Surrogate-model predictions

monoclinic HfO2 in P21/c, Mo on Hf's site next to interstitial F / ML-estimated HSE06 / binding energy, neutral complex from neutral partners: 2.33 eV
rutile TiO2, Ag_Ti-F_O pair / estimated HSE06 / binding energy of the pair in charge state 0: 0.35 eV
wurtzite ZnO in P63mc, chlorine at an oxygen site paired with strontium at a zinc site / ML-predicted HSE06 / binding energy (positive if they attract) (between neutral defects): -0.06 eV
bulk 2H-MoS2, nearest-neighbour configuration of Na substituting for Mo and one Sr atom in place of a host Mo atom / ML-estimated HSE06 / binding energy (positive if they attract) (Na_Mo(-1) + Sr_Mo(-1) → Na_Mo–Sr_Mo(-2)): 1.26 eV
wurtzite BeO, F at a site normally held by O with Si substituting for O as its nearest neighbour / estimated HSE06 / binding energy evaluated at mid-gap: 1.61 eV
zinc-blende ZnSe, one Sn atom in place of a host Zn atom in the first coordination shell of the Si-on-Zn substitution / ML-predicted HSE06 / Fermi-level-dependent binding energy at mid-gap: -0.44 eV
CuAu-I ordered InGaAs2, complex of F replacing an As atom and F at an As site, an ordered alloy / estimated HSE06 / binding energy (positive if they attract) (Fermi level at the conduction band's bottom): 0.99 eV
diamond cubic Si in Fd-3m, N substituting for Si next to Re at a Si site / estimated HSE06 / binding energy, neutral complex from neutral partners: 2.25 eV
sinoite (Si2N2O), Cl_O substitution next to a N vacancy / ML-estimated HSE06 / Fermi-level-dependent binding energy at the valence band's top: -1.16 eV
HfZrO4 in Pc, complex of a Cu interstitial and a Na interstitial, an ordered alloy / estimated HSE06 / stabilization energy of the pair in Cu_i(+2) + Na_i(+1) → Cu_i–Na_i(+3): -0.21 eV
diamond (C), Mg_C-Sb_C pair / ML-predicted HSE06 / binding energy with the Fermi level at mid-gap: 3.78 eV
β-Si3N4, Al on Si's site next to Zr on Si's site / surrogate HSE06 / binding energy for Al_Si(-1) + Zr_Si(-1) → Al_Si–Zr_Si(-2): -0.58 eV
InGaZnO4 in P2/m, nearest-neighbor pair of substitutional lithium on the indium sublattice and iron replacing a gallium atom, an ordered alloy / estimated HSE06 / reaction energy gain for Fe_Ga(+1) + Li_In(+1) → Fe_Ga–Li_In(+2): 0.13 eV
zinc-blende GaAs in F-43m, interstitial O atom and Be occupying one Ga site side by side / surrogate HSE06 / binding energy (positive if they attract) (between neutral defects): 0.35 eV
sphalerite-type CdTe, Te vacancy next to interstitial F / ML-estimated HSE06 / binding energy evaluated at the valence band's top: 0.71 eV
wurtzite AlN, Y on Al's site next to interstitial K / ML-predicted HSE06 / complex binding energy, Y_Al(0) + K_i(+1) → Y_Al–K_i(+1): 0.17 eV
α-Ge, Cl atom at an interstitial site beside Te in place of one Ge atom / estimated HSE06 / energy lowering upon pairing, Te_Ge(+2) + Cl_i(+1) → Te_Ge–Cl_i(+3): -0.48 eV
h-BN in P63/mmc, As on B's site next to interstitial K / ML-HSE06 / binding energy (positive if they attract) (As_B(+2) + K_i(+1) → As_B–K_i(+3)): -1.52 eV
theta-Al2O3, nearest-neighbour pair of Sc substituting for Al and a single Si atom replacing Al / estimated HSE06 / binding energy (Fermi level at the valence band's top): 0.05 eV
fluorite CeO2, Al replacing a Ce atom next to C substituting for O / estimated HSE06 / binding energy of the +1 complex: 2.21 eV
monoclinic ZrO2 in P21/c, hafnium on the zirconium site beside chlorine in place of one oxygen atom / ML-estimated HSE06 / binding energy (positive if they attract) (Fermi level at the host's own trapped hole's level): -0.04 eV
4H-SiC, nearest-neighbor pair of a missing carbon atom and substitutional gold on the silicon sublattice / surrogate HSE06 / binding energy associated with Au_Si(-1) + v_C(+1) → Au_Si–v_C(0): 3.93 eV
zircon-type ZrSiO4, Sn at a Si site paired with Zn on the Zr site / surrogate HSE06 / pair binding energy (Sn_Si(0) + Zn_Zr(-1) → Sn_Si–Zn_Zr(-1)): 0.43 eV
wurtzite GaN in P63mc, Lu-on-Ga substitution directly beside the C_N substitutional defect / estimated HSE06 / binding energy (positive if they attract) (between neutral defects): 0.16 eV
rutile SnO2, Be on Sn's site next to N on O's site / ML-predicted HSE06 / binding energy (positive if they attract) (Fermi level at the valence band's top): 3.53 eV
cubic Sc2O3 in Ia-3, first-neighbour pair formed by an extra H atom between lattice sites and substitutional Ga on the Sc site / ML-HSE06 / pair binding energy at total charge -1: 0.34 eV
bixbyite In2O3, Nb-on-In substitution immediately neighbouring the Cu_i defect / ML-predicted HSE06 / binding energy when E_F lies at the host's own trapped hole's level: -1.44 eV
alpha-quartz SiO2 in P3221, one Cu atom in an interstitial position and the O_i defect on neighbouring sites / surrogate HSE06 / binding energy in the neutral charge state: 4.77 eV
2H-WSe2 in P63/mmc, As_Se-V_Se complex / estimated HSE06 / binding energy evaluated at mid-gap: 0.07 eV
β-Ga2O3 in C2/m, B on Ga's site next to F on O's site / estimated HSE06 / pair binding energy (B_Ga(0) + F_O(+1) → B_Ga–F_O(+1)): 0.49 eV
zinc-blende GaP in F-43m, nearest-neighbour configuration of W occupying one Ga site and the Ti-on-Ga substitution / ML-HSE06 / reaction energy gain for Ti_Ga(0) + W_Ga(-1) → Ti_Ga–W_Ga(-1): 0.3 eV
ZB InP, B on In's site next to a vacancy of In / estimated HSE06 / Fermi-level-dependent binding energy at the conduction band's bottom: 0.05 eV